Estimates for ideal, clean interfaces

Formula	Theory	Remark	Work of separation [J/m²]
TiAl (101) on Hf (10-10)	ML-r²SCAN+rVV10	-	3.7
VIr3 (110) on NdAlO3 (10-14)	ML-r²SCAN+rVV10	this method failed a lab check: work of separation	2.3
Pm-3m RbAu(100) on I-42m Cu2HgGeS4(001)	ML-r²SCAN+rVV10	-	0.7
MgB9N (0001) on Ga2AsP (100) [zincblende (110)]	ML-r²SCAN+rVV10	-	1.6
Mg3Sb2 (0001) on Cu2WS4 (001)	ML-r²SCAN+rVV10	-	0.6
CaTiO3 (010) on TiP2S6 (100)	ML-r²SCAN+rVV10	-	0.4
LaMg2 (110) on DyH2 (111)	ML-r²SCAN+rVV10	-	1.3
Pnma GeS(100) on P-421m AgYTe2(101)	ML-r²SCAN+rVV10	-	0.3
HfB2 (10-11) on Bi (01-12)	ML-r²SCAN+rVV10	-	1.8
SrF2 (111) on wurtzite CuI (10-10)	ML-r²SCAN+rVV10	-	0.3
DyH2 (111) on LaCuO2 (01-12)	ML-r²SCAN+rVV10	this method failed a lab check: work of separation	1.4
CoSi (111) on MoP (0001)	ML-r²SCAN+rVV10	-	5.1